* barium rhodium vanadium oxide (Ba₄RhVO₈) in Cmmm: ML-r²SCAN total IR intensity 15926 km/mol
* BeSiAsP in Cc: ML-r²SCAN vibrational free energy at 100 K 63 meV per atom
* Sr-Rh-Ag compound Sr₂RhAg in P2₁/m: ML-r²SCAN DOS at EF 0.27 per eV per atom
* silver beryllium gallium sulfide (AgBe₂GaS₄) in I4̄2m, temp. 300 K: ML-r²SCAN lattice thermal diffusivity (D_lat) 3.7 mm²/s
* aluminum bismuth sulfide (Al₅Bi₃S₃) in P2₁/m: ML-HSE electronic polarisability 47 Å³ per formula unit
* Au₅Ag₄ScY₄La₂ in F4̄3m: ML-r²SCAN max. phonon frequency 170 cm⁻¹
* ordered LiIn₂Ga₀.₅Al₀.₅As₂Te₂ in P4̄2m: ML-r²SCAN+rVV10 mass density 5.1 g/cc
* Ga-Rh-Mg compound GaRh₃Mg₄ in P4/mmm: ML-r²SCAN mean imaginary dielectric constant ε₂ due to interband transitions at wavelengths of 800 to 2500 nm 34